Learned estimates of DFT results for known or invented materials (not calculations):

compound & space group & method & predicted bandgap energy [eV] \\
\hline
tetragonal Sr5Nb3SbTe2I8 & I4/m & ML-DFT-r2SCAN & 0.83 \\